| compound | space group | theory | remark | result |
|---|---|---|---|---|
| GaSb<sub>0.5</sub>As<sub>0.5</sub>/In<sub>0.4375</sub>Al<sub>0.3125</sub>Ga<sub>0.25</sub>As heterojunction, pseudomorphic on InP(001) | - | ML-HSE06 + SOC | this method failed a lab check | CBM of In<sub>0.4375</sub>Al<sub>0.3125</sub>Ga<sub>0.25</sub>As relative to GaAs<sub>0.5</sub>Sb<sub>0.5</sub> -0.16 eV |
| Ga2GeSe | I-42d | ML-HSEsol | - | ε(0) 14.6 |
| Li<sub>2</sub>YScC<sub>2</sub> | P-4m2, #115 | ML-r²SCAN | - | ΔH<sub>f</sub> -0.22 eV atom⁻¹ |
| HfO<sub>2</sub>–crystalline W<sub>3</sub>Zn interface, with 2 interfacial O atoms per nm² | - | ML-r²SCAN | a learned potential made the glass | work of separation W<sub>sep</sub> without relaxation 3.03 J m-2 |
| HoPtCr5 | P4/mmm | ML-PBEsol | - | shear modulus 70 GPa |
| ZnSe (111)B/YCuO<sub>2</sub> (11-22) junction, coincidence cell 2 | - | ML-r2SCAN+rVV10 with HSE06 band edges | - | VBM of ZnSe relative to YCuO<sub>2</sub> 0.43 eV |
| YCrAlO6 | P-31c | ML-r2SCAN+U | - | estimated electronic band gap 0.84 eV |
| a-Y<sub>0.35</sub>B<sub>0.34</sub>Si<sub>0.18</sub>Zr<sub>0.13</sub>O<sub>1.65</sub> | - | ML-r2SCAN with HSE06's shift | a learned potential made the glass; this method failed a lab check | estimated Tauc bandgap E<sub>g</sub> 5.81 eV |